At the ML-r²SCAN+rVV10 with HSE06 band edges level, hexagonal Ti2AlC(0001) on top of cubic CeO2(111) (remark: this method failed a lab check) shows an electron barrier of 0.76 eV.
At the ML-r²SCAN level, Pt3Ag on amorphous ZrO2, interfacial oxygen 7 nm⁻² (remark: a learned potential made the glass; this method failed a lab check) shows an effective work function of 6.10 eV.